Machine-learning estimates, not calculations

Crystal & Theory & Remark & Result \\
\hline
WC(10-11) on top of Ca3WO6(010) & ML-estimated r²SCAN+rVV10 & this method failed a lab check: work of separation & separation work 2.1 J m⁻² \\
YAg(110) on top of ferroelectric orthorhombic HfO2(110) & ML-estimated r²SCAN+rVV10 & this method failed a lab check: work of separation & separation work 2.74 J m⁻² \\
interface between Ce(001) and TiSi2(010) (C49 type) & ML-estimated r²SCAN+rVV10 & this method has passed no lab check, and failed one on pairs that react & ideal work of separation (W_sep) 2.74 J m⁻² \\
R-3 Mo3Te4(01-12) on R-3m CaCN2(01-12) & ML-estimated r²SCAN+rVV10 & this method failed a lab check: work of separation & separation work 0.38 J m⁻² \\
Re(0001) on top of Ba2PCl(0001) & ML-estimated r²SCAN+rVV10 & this method failed a lab check: work of separation & separation work 0.69 J m⁻² \\
Sr2NI(0001) on top of SnF4(001) & ML-estimated r²SCAN+rVV10 & - & separation work 0.19 J m⁻² \\
LaS(100) on top of ZnIn2Se4(001) & ML-estimated r²SCAN+rVV10 & this method failed a lab check: work of separation & separation work 1.69 J m⁻² \\
Ta2AlC(0001) on top of Ir2Si(010) & ML-estimated r²SCAN+rVV10 & - & separation work 6.06 J m⁻² \\
Ni2B(101) on top of PdCoO2(0001) & ML-estimated r²SCAN+rVV10 & - & separation work 4.83 J m⁻² \\
YNi2(100) on top of ZrN(100) & ML-estimated r²SCAN+rVV10 & - & separation work 2.41 J m⁻² \\
F-43m TiCoSb(100) on Fm-3m LiCl(100) & ML-estimated r²SCAN+rVV10 & - & separation work 0.53 J m⁻² \\
TiS2(0001) on top of SiO2(110) [I-42d] & ML-estimated r²SCAN+rVV10 & - & separation work 0.31 J m⁻² \\
NbGa3(101) on top of CuS(0001) & ML-estimated r²SCAN+rVV10 & - & separation work 1.78 J m⁻² \\
Th(110) on top of CrSb(0001) & ML-estimated r²SCAN+rVV10 & - & separation work 2.56 J m⁻² \\
KHgF3(110) on top of BeF2(10-11) & ML-estimated r²SCAN+rVV10 & - & separation work 1.2 J m⁻² \\
R-3m Y2C(0001) on I41md NbAs(001) & ML-estimated r²SCAN+rVV10 & - & separation work 2.75 J m⁻² \\
HfH2(112) on top of Ge(111) & ML-estimated r²SCAN+rVV10 & this method failed a lab check: work of separation & separation work 2.06 J m⁻² \\
interface between Sn(100) and M′-fergusonite-type YTaO4(−111) & ML-estimated r²SCAN+rVV10 & this method failed a lab check: a work of adhesion's change between two substrates & ideal work of separation (W_sep) 0.4 J m⁻² \\
R-3m KYS2(10-14) on R-3m NaHF2(01-12) & ML-estimated r²SCAN+rVV10 & - & separation work 0.41 J m⁻² \\
Mn5Ge3(10-10) on top of In2O3(110) & ML-estimated r²SCAN+rVV10 & this method failed a lab check: work of separation & separation work 1.81 J m⁻² \\
NbAs(101) on top of Nb4AlC3(0001) & ML-estimated r²SCAN+rVV10 & - & separation work 3.72 J m⁻² \\
RbPrSe2(0001) on top of rhombohedral Ga2O3(0001) & ML-estimated r²SCAN+rVV10 & - & separation work 0.7 J m⁻² \\
Fm-3m Al(110) on Pm-3m ScRh3(110) & ML-estimated r²SCAN+rVV10 & - & separation work 6 J m⁻² \\
ZrTe2(0001) on top of SrF2(111) & ML-estimated r²SCAN+rVV10 & this method failed a lab check: work of separation & separation work 0.27 J m⁻² \\